Approximate values: calculated results with some random noise added.

Density functional theory with approximate r²SCAN+rVV10 with HSE06 band edges puts the conduction offset (film less substrate) for AlGaN$_{2}$(010) [wurtzite (10-10)]/silver indium oxide (01-12) at 2.07 eV.
For a system consisting of Sc substituting for Al or In at the In$_{0.5}$Al$_{0.5}$As/InP(001) interface (sheet concentration of 1.43×10¹⁴ atoms/cm²), the approximate HSE06 hybrid DFT energy relative to the main interface site (in place of In, in the interior of InP) is 0.02 eV.
In the case of tetragonal zirconia(001)/silica(110) (I-42d), the conduction offset (film less substrate) from approximate r²SCAN+rVV10 with HSE06 band edges is about -1.45 eV.
If approximate r2SCAN meta-GGA is used for v$_{\mathrm{W}}$-mediated Re$_{\mathrm{W}}$ diffusion in W (remark: The final single points moved r2SCAN's barrier by +0.27 eV, so it depends on the k-points, or on which electronic state a run finds), the resulting vacancy formation energy is about 3.9 eV.
With the approximate HSE06 hybrid DFT functional, the binding energy (positive if they attract) (Fermi level at the conduction band's bottom) for the germanium-hafnium pair (Ge$_{\mathrm{Al}}$–Hf$_{\mathrm{Al}}$) in AlN works out to about 1.5 eV.
The transition level below conduction band (0/-1) that approximate HSE06 hybrid DFT assigns to Mg on Si's site next to interstitial F in α-quartz SiO2 (P3221) (remark: Mg_Si–F_i(0) can rearrange into a lower defect; Mg_Si–F_i(-1) can rearrange into a lower defect; Mg_Si–F_i can rearrange into a lower defect) is 6.2 eV.
Approximate HSE06 hybrid DFT | the nitrogen-silicon pair (N$_{\mathrm{O}}$–Si$_{\mathrm{Hf}}$) in polar orthorhombic HfO$_{2}$ (Pca2$_{1}$) | binding energy (positive if they attract) (between neutral defects) | about 0.96 eV
The approximate HSE06 hybrid DFT number for the transition level above valence band (+3/+2) of N on O's site next to a vacancy of Al in theta-Al2O3 (C2/m) (remark: N_O–v_Al(+2) can rearrange into a lower defect; N_O–v_Al can rearrange into a lower defect) is 1.22 eV.
When the In$_{0.25}$Ga$_{0.75}$N/GaN(0001) heterostructure with an interfacial N atom replaced by C (sheet concentration of 2.85×10¹⁴ atoms/cm²) is treated with approximate HSE06 hybrid DFT, the partition energy (inside In0.25Ga0.75N less inside GaN) is -0.22 eV.
The entry for v$_{\mathrm{Ag}}$-mediated Ta$_{\mathrm{Ag}}$ diffusion in Ag (remark: The lowest form has the vacancy as far from the guest as the definition allows, so they may repel, and be kept together only by the definition) records the approximate r2SCAN meta-GGA vacancy formation energy as about 0.92 eV.
Approximate r2SCAN meta-GGA migration barrier (in all three dimensions) for interstitial vanadium diffusion in ordered zincblende Si$_{0.5}$Ge$_{0.5}$ (q = +2, unpaired electrons: 3): 1.6 eV.
Result for PtS2 on Mo0.75W0.25Se2, approximate r²SCAN+rVV10 with HSE06 band edges level, electron barrier from the lower sheet into the upper: -0.22 eV.
Estimated migration barrier (in all three dimensions) for interstitial tin diffusion in rhombohedral LiTaO$_{3}$ (q = +4) (remark: In r2SCAN the search met a form with two or more host atoms on other elements' sites, 2.0 eV under the path's top) (approximate HSE06 hybrid DFT): 3.70 eV.
